Predictions of a model fitted to DFT

compound  symmetry  theory  electron mass (in the ab plane) [m_e]
LiBiCu2F8  I422  ML-r²SCAN  25.2
RbPdCr2O8 (rubidium palladium chromium oxide)  P-3, #147  ML-r²SCAN  3.4
AcAt2F  R3m, #160  ML-r2SCAN+rVV10  0.39
Tl2SnF6  P-3m1  ML-r²SCAN  0.63
Rb3VOF5  I4mm, #107  ML-r2SCAN+U  12.8
Zn3Fe2W2O12 (zinc iron tungsten oxide)  R3m, #160  ML-r2SCAN+U  3.5
KBa2Nb3O10 (potassium barium niobium oxide)  P4/mmm, #123  ML-r²SCAN  0.30
NaGaCr2O8 (sodium gallium chromium oxide)  I-4m2, #119  ML-r²SCAN  2.11
KLiCeF6 (potassium lithium cerium fluoride)  P-3, #147  ML-r²SCAN  47
KAgH2  I-42d  ML-r²SCAN  0.56
NaKNi2F6  R-3  ML-r²SCAN  13.0
Pb2HfZrO6 (lead hafnium zirconium oxide)  R3, #146  ML-r²SCAN  0.59